Estimates for ideal, clean interfaces

Formula & Functional & Remark & Work of separation [J/m2] \\
\hline
tetragonal titanium aluminide (101)/trigonal BaMg$_2$P$_2$(0001) & surrogate r²SCAN+rVV10 & this method failed a lab check: work of separation & 1.41 \\
monoclinic Pt$_3$Si(10-1)/rhombohedral Bi$_3$Se$_4$(0001) & surrogate r²SCAN+rVV10 & - & 1.04 \\
hexagonal cobalt(10-10)/rhombohedral RbDyO$_2$(10-14) & surrogate r²SCAN+rVV10 & this method failed a lab check: work of separation & 1.09 \\
orthorhombic CaTi$_2$O$_4$(001)/hexagonal magnesium(10-11) & surrogate r²SCAN+rVV10 & - & 1.25 \\